Crystal  Space group  Functional  Electronic density of states at the Fermi level N(E$_{F}$) [per eV per atom]
AgSb  P6$_{3}$/mmc  ML-r²SCAN  0.41
AlLa$_{2}$Pd$_{3}$Zn$_{4}$  P$\bar{4}$m2  ML-r²SCAN  0.55
CaHf$_{2}$La  Amm2  ML-r²SCAN  0.9
Fe$_{6}$In$_{4}$Pd$_{9}$Pt$_{4}$  Pmm2  ML-r²SCAN  0.46
Sc8Al2Fe2SnRu2  P4/mmm  ML-r²SCAN  0.52
Ba$_{2}$O$_{6}$PbSb  P2$_{1}$/c  ML-r²SCAN  0.12
In$_{2}$Pd$_{4}$Rh$_{3}$Sn  P$\bar{4}$m2  ML-r²SCAN  0.59
Cu$_{3}$Se$_{4}$Zr  Pmm2  ML-r²SCAN  0.55